Surrogate-model predictions

baddeleyite-type HfO₂, As-N pair (As_O–N_O) by ML-estimated HSE -> association energy (isolated defects minus complex) for (As_O–N_O)•••••• formed from As_O••••• + N_O• 2.3 eV